Pr₄Fe₄Ni₃C₇ (P2, monoclinic) by ML-r2SCAN meta-GGA (remark: 4f levels left out) -> predicted energy band gap 0.00 eV